| formula | space group | functional | result |
|---|---|---|---|
| MgCa2Te3 | Immm, orthorhombic | ML-r2SCAN+rVV10 | elastic anisotropy index Aᵁ 0.33 |
| Cs2KVS4 | Fm-3m | ML-r2SCAN+rVV10 | splitting between the lowest and second-lowest conduction bands 0.03 eV |